At the ML-DFT (r2SCAN) level, the (311) facet of Sr2SnRuO6 (space group P222) (from the bulk band edges) shows an ionization energy of 4.8 eV.
At the ML-hybrid DFT (HSE06) level, the (151) facet of EuSbO2Br (space group Cmcm) (from the bulk band edges) shows an ionization energy of 4.5 eV.
At the ML-hybrid DFT (HSE06) level, the (111) facet of Li3Tb3BeCdTe8 (space group P-4) (from the bulk band edges) (remark: 4f levels left out) shows an ionization energy of 5.4 eV.
At the ML-hybrid DFT (HSE06) level, the (11-1) facet of Sr3Ca4Eu2Co4Bi2 (space group C2/m) (from the bulk band edges) shows an ionization energy of 2.9 eV.
According to ML-DFT (r2SCAN), the (10-11) facet of cadmium phosphate (Cd3(PO4)2) (space group R-3m) (from the bulk band edges) has an ionization energy of 6.8 eV.
At the ML-r2SCAN+U level, the (131) facet of Sr2Cr2O7 (space group C2/m) (from the bulk band edges) shows an ionization energy of 4.8 eV.
At the ML-hybrid DFT (HSE06) level, the (01-12) facet of Pb2Zr7S16 (space group R-3) (from the bulk band edges) shows an ionization energy of 6.2 eV.
At the ML-hybrid DFT (HSE06) level, the (112) facet of AgCd2InSe4 (space group I-42m) (from the bulk band edges) shows an ionization energy of 6.1 eV.
At the ML-hybrid DFT (HSE06) level, the (001) facet of ErBi2O4Cl (space group P4/mmm) (from the bulk band edges) (remark: 4f levels left out) shows an ionization energy of 7.4 eV.
According to ML-hybrid DFT (HSE06), the (0001) facet of thallium hexafluoroarsenate (TlAsF6) (space group R-3m) (from the bulk band edges) has an ionization energy of 8.8 eV.
According to ML-hybrid DFT (HSE06), the (30-1) facet of Hg2CdS3 (space group C2) (from the bulk band edges) has an ionization energy of 6.5 eV.
According to ML-DFT (r2SCAN), the (010) facet of Na4SeO5 (space group P-1) (from the bulk band edges) has an ionization energy of 4.5 eV.
At the ML-hybrid DFT (HSE06) level, the (0001) facet of AgZnYF6 (space group P-31c) (from the bulk band edges) shows an ionization energy of 7.7 eV.
According to ML-hybrid DFT (HSE06), the (010) surface of NaBiS2 (space group Fdd2) (from the bulk band edges) has an ionization energy of 5.2 eV.
At the ML-hybrid DFT (HSE06) level, the (010) facet of BaCaHf2O6 (space group Pmn21) (from the bulk band edges) shows an ionization energy of 6.3 eV.
According to ML-DFT (r2SCAN), the (010) facet of Ag2BeGeS4 (space group Pmn21) (from the bulk band edges) has an ionization energy of 5.5 eV.
According to ML-hybrid DFT (HSE06), the (11-1) facet of Na5GeAs3 (space group P21/c) (from the bulk band edges) has an ionization energy of 3.3 eV.
According to ML-hybrid DFT (HSE06), the (10-10) facet of Ba12Cl5F19 (space group P-62m) (from the bulk band edges) has an ionization energy of 7.3 eV.
At the ML-hybrid DFT (HSE06) level, the (11-20) facet of SrPtCl6 (space group R-3m) (from the bulk band edges) shows an ionization energy of 8.5 eV.
At the ML-hybrid DFT (HSE06) level, the (10-2) facet of Ca4HfIn3AgS12 (space group P21/m) (from the bulk band edges) shows an ionization energy of 5.9 eV.
At the ML-hybrid DFT (HSE06) level, the (11-1) surface of Sr7Zr14ScV2O39 (space group Pc) (from the bulk band edges) shows an ionization energy of 4.2 eV.
At the ML-r2SCAN+rVV10 level, the (131) facet of RbLiPu2S4 (space group Cmcm) (from the bulk band edges) shows an ionization energy of 3.9 eV.
At the ML-hybrid DFT (HSE06) level, the (001) facet of Sc2WO6 (space group P21) (from the bulk band edges) shows an ionization energy of 7.8 eV.
At the ML-hybrid DFT (HSE06) level, the (001) facet of Mg5ZnN4 (space group Pmmn) (from the bulk band edges) shows an ionization energy of 3.9 eV.
According to ML-r2SCAN+rVV10, the (110) facet of BaGaAlS4 (space group P4/nbm) (from the bulk band edges) has an ionization energy of 4.4 eV.
At the ML-DFT (r2SCAN) level, the (01-1) facet of C23H22O5 (space group P1) (from the bulk band edges) shows an ionization energy of 5.4 eV.
At the ML-DFT (r2SCAN) level, the (001) surface of AgSnF5 (space group Immm) (from the bulk band edges) shows an ionization energy of 7.4 eV.
At the ML-r2SCAN+U level, the (010) facet of CrVO4-type iron phosphate (from the bulk band edges) shows an ionization energy of 9.1 eV.
At the ML-hybrid DFT (HSE06) level, the (112) facet of Sr3Zr2O7 (space group I4/mmm) (from the bulk band edges) shows an ionization energy of 5.2 eV.
At the ML-DFT (r2SCAN) level, the (001) facet of scandium pyrogermanate (Sc2Ge2O7) (space group P43212) (from the bulk band edges) shows an ionization energy of 7.3 eV.
According to ML-hybrid DFT (HSE06), the (120) facet of La9Al3Zn3MoS24 (space group P-1) (from the bulk band edges) has an ionization energy of 6.0 eV.
At the ML-DFT (r2SCAN) level, the (11-1) facet of InNb3O9 (space group C2/c) (from the bulk band edges) shows an ionization energy of 8.5 eV.